{"compound": "Li5TaO5", "space_group": "C2/m", "method": "ML-r²SCAN", "hole mass [m0]": 2.17}